{"formula": "FrNiPS4", "sg": "I4/mcm", "xc": "ML-r2SCAN+rVV10", "splitting of the top two valence bands [eV]": 0.102}
{"formula": "Ra3WO5Br2", "sg": "Cmcm", "xc": "ML-r2SCAN", "splitting of the top two valence bands [eV]": 0.010}
{"formula": "LaTaAgBiO7", "sg": "Fd-3m", "xc": "ML-r2SCAN", "splitting of the top two valence bands [eV]": 0.000}
{"formula": "C10H20O8S4", "sg": "P-1", "xc": "ML-r2SCAN+rVV10", "splitting of the top two valence bands [eV]": 0.061}